Estimated by a model fitted to DFT

Q: What does estimated HSE06 give for the Be_C-Sn_C complex in 4H-SiC (remark: shallow levels aren't counted)?
A: The (2+/+) CTL below the CBM is 2.79 eV.

Q: What does ML-HSE06 give for the Be_Mo-Vac_Mo complex in 2H-MoS2 in P63/mmc, no. 194 (remark: shallow levels aren't counted)?
A: The (2-/3-) CTL below the CBM is 0.2 eV.

Task: estimate the estimated HSE06 result for the Li_Hf-Se_O complex in monoclinic HfO2 (remark: shallow levels aren't counted).
Answer: (3+/+) CTL below the CBM 4.04 eV

Q: What does surrogate HSE06 give for the P_O-Y_Ga complex in monoclinic Ga2O3 (remark: shallow levels aren't counted)?
A: The (3+/+) CTL below the CBM is 2.26 eV.

Task: estimate the ML-HSE06 result for the P_La-N_i complex in rhombohedral perovskite LaAlO3 (remark: shallow levels aren't counted).
Answer: (-/3-) CTL below the CBM 0.93 eV

Q: What does surrogate HSE06 give for In-site Sn adjacent to an interstitial vanadium atom in ZB InP (remark: shallow levels aren't counted)?
A: The (2+/+) CTL below the CBM is 0.45 eV.

Q: What does estimated HSE06 give for the S_O-Be_i complex in alpha-quartz SiO2 (remark: shallow levels aren't counted)?
A: The (2+/0) CTL below the CBM is 2.99 eV.

Q: What does ML-predicted HSE06 give for the Li_Al-Zn_Al complex in sapphire (Al2O3) (remark: shallow levels aren't counted)?
A: The (2-/3-) CTL below the CBM is 5.77 eV.